compound  symmetry  case  method  remark  result
BiAl0.5Sc0.5O3/calcium stannate, (001) orientation, at the in-plane lattice constant of Ba0.5Pb0.5TiO3  -  -  an ML model of a dielectric-dependent hybrid + spin-orbit coupling  this method failed a lab check  electron barrier from the first layer into the second 0.13 eV
CoTeO3  P-1  O-site N (N_O)  ML-DD-RSH-CAM  further charges may be stable  transition level above valence band (+1/0) 1.36 eV
MoTe15O48 (10-14) surface  R-3  -  ML-r2SCAN  -  surface energy 1.42 J/m2
ZnGaFe14P2Ir4 (110) surface  Pm  -  ML-r2SCAN  -  work function 4.45 eV
amorphous Co29Ni40B13P18  -  -  ML-r2SCAN  a learned potential made the glass  density 7.75 g/cm³
Ag3In2V3O12  Ia-3d  neutral missing vanadium atom (Va_V), V-rich  ML-r²SCAN+U  -  formation energy 11.97 eV
CoGe6Pt3Au3  Fm-3m  Au_Ge + Ge_Au antisite pair, charge: 0  ML-r2SCAN  -  energy to exchange two nearby atoms 0.59 eV
non-crystalline iron-aluminum-tantalum-boron (63 at.% Fe, 15 at.% Al, 9 at.% Ta and 13 at.% B)  -  -  ML-r2SCAN  a learned potential made the glass  formation energy 0.00 eV/atom